A fitted model's guesses for materials that may not exist

Within ML-r2SCAN+rVV10, the cubic Mo3Ga(100)/triclinic Bi4O7(010) interface is found to have a minimum distance across the interface d_min of 1.86 Å.

Within ML-r2SCAN+rVV10, the tetragonal NbP(103)/orthorhombic SrZnO2(001) interface is found to have a minimum distance across the interface d_min of 1.91 Å.

Within ML-r2SCAN+rVV10, the cubic SrTiO3(110)/monoclinic InTaO4(010) interface is found to have a minimum distance across the interface d_min of 2.09 Å.

Within ML-r2SCAN+rVV10, the orthorhombic IrSi(101)/tetragonal Cr5B3(101) interface, fit 2 is found to have a minimum distance across the interface d_min of 2.00 Å.

Within ML-r2SCAN+rVV10, the monoclinic Ni3Sn4(001)/orthorhombic SiSe2(010) interface is found to have a minimum distance across the interface d_min of 2.41 Å.

Within ML-r2SCAN+rVV10, the cubic TaN(100)/zircon-type ZrSiO4(110) interface is found to have a minimum distance across the interface d_min of 2.06 Å.

I4/m Nb4N5(100) on Pm-3m TiRu(110), fit 2 was studied in ML-r2SCAN+rVV10, where its minimum distance across the interface d_min equals 2.02 Å.

the fcc Rh(100)/orthorhombic AlInN2(100) [wurtzite (11-20)] interface was studied in ML-r2SCAN+rVV10, where its minimum distance across the interface d_min equals 2.05 Å.

the rhombohedral RbTmS2(10-11)/monoclinic ZrO2(11-1) interface was studied in ML-r2SCAN+rVV10, where its minimum distance across the interface d_min equals 2.26 Å.

the cubic Ir(110)/hexagonal BN(0001) interface was studied in ML-r2SCAN+rVV10, where its minimum distance across the interface d_min equals 2.33 Å.

Within ML-r2SCAN+rVV10, the cubic InP(110)/monoclinic HfTe3(001) interface is found to have a minimum distance across the interface d_min of 3.23 Å.

Within ML-r2SCAN+rVV10, the α-Ti3SiC2(0001)/cubic GaN(110) interface, fit 2 is found to have a minimum distance across the interface d_min of 2.03 Å.

the monoclinic As2Se3(010)/cubic Si(111) interface was studied in ML-r2SCAN+rVV10, where its minimum distance across the interface d_min equals 2.33 Å.

the orthorhombic SrGa2Te4(010)/orthorhombic Ti3B4(001) interface was studied in ML-r2SCAN+rVV10, where its minimum distance across the interface d_min equals 2.72 Å.

Within ML-r2SCAN+rVV10, the zircon-type CaCrO4(101)/monoclinic CuAl(001) interface is found to have a minimum distance across the interface d_min of 1.78 Å.

Within ML-r2SCAN+rVV10, P21/c ZrO2(110) on Fm-3m YB12(111) is found to have a minimum distance across the interface d_min of 1.42 Å.